Estimates from a network trained on simulations for possibly hypothetical materials

We ran ML-r²SCAN+rVV10 on monolayer WSi2N4 on Cu(111) and found that its work of adhesion W<sub>adh</sub> for rigid separation is 0.45 J/m².

We ran ML-r²SCAN+rVV10 on LiAgCl<sub>2</sub> (space group Fd-3m) and found that its hole effective mass is 2.05 m₀.

We ran ML-r²SCAN+rVV10 on RbCaReBr<sub>6</sub> (space group I4/m) and found that its electron band mass is 14.2 m₀.

When a neutral Te vacancy in Y4AlTe3 (space group P2/c) (Te-rich) is calculated with ML-r²SCAN+rVV10, the ΔE<sub>f</sub> is 4.30 eV.

We ran ML-r²SCAN+rVV10 with HSE06 band edges on the SrF<sub>2</sub>(111) [Fm-3m]/ZrOS(110) [P2<sub>1</sub>3] heterojunction and found that its hole barrier from SrF<sub>2</sub> into ZrOS is -3.91 eV.

We ran ML-r²SCAN+rVV10 on PbBiS<sub>2</sub>F (space group P4/nmm) and found that its bulk elastic modulus is 58 GPa.

We ran ML-r²SCAN0 on La<sub>3</sub>Tl<sub>4</sub>SbPd<sub>3</sub>O<sub>16</sub> (space group Cm) and found that its static dielectric constant is 19.0.

We ran ML-r2SCAN on Ra6In4SiW2O20 (space group P21/c) and found that its bulk elastic modulus is 125 GPa.

When a-Al<sub>0.41</sub>Si<sub>0.37</sub>Mg<sub>0.14</sub>Sr<sub>0.08</sub>O<sub>1.575</sub> is calculated with ML-HSE06 (remark: a learned potential made the glass), the predicted electronic band gap taking tail states into account is 5.40 eV.

We ran ML-r2SCAN on AgAuGa<sub>4</sub> (space group P4/mmm) (remark: without LO-TO splitting) and found that its highest Γ-point phonon frequency is 183 cm^-1.

We ran ML-r2SCAN on ZrZnNi(2 1 0) surface (space group Pnma) and found that its work function is 4.06 eV.

We ran ML-r2SCAN on Rb2VSe5 (space group C2) and found that its static dielectric constant is 9.1.